Machine-learning estimates (not first-principles results).

Calculations on Ca3RuCu2 (Pnma) with ML-r2SCAN yield an absorption of a small sphere in water (400 to 700 nm) of 23.0 μm²/μm³. Calculations on YCu6Ga6 (Immm) with ML-r2SCAN yield an absorption of a small sphere in water (400 to 700 nm) of 11.7 μm²/μm³. Calculations on Ti₆O₇ (R3̄, No. 148) with ML-r2SCAN yield an absorption of a small sphere in water (400 to 700 nm) of 30.1 μm²/μm³. Calculations on Ca₂TiNbN₄ (P2/m, No. 10) with ML-r2SCAN yield an absorption of a small sphere in water (400 to 700 nm) of 6.78 μm²/μm³.